Estimates, from a fitted model

For each compound: ML-estimated refractive index; ML-estimated Debye temperature Θ_D [kelvins]; ML-estimated bulk modulus [GPa]
LiSc(GeO3)2: 1.79, 520, 99
NaZn4AsO7: 1.78, 390, 93
RbTlZnF6: 1.49, 240, 44.0
NH4SrF3: 1.45, 370, 36.1
CsRb2DyBr6: 1.66, 120, 12.8
Ag2ZnCrH7: 2.27, 290, 45.5
CaSb1.2P4Bi4.8O20: 2.05, 330, 76
Sr3Ga4O9: 1.78, 380, 92